1. Zr(0001)/single-layer WS₂ contact: ML-r2SCAN+rVV10 unrelaxed separation energy per unit area 2.5 J/m2
2. Zr(0001)/single-layer BiOCl contact: ML-r2SCAN+rVV10 unrelaxed separation energy per unit area 4.9 J/m2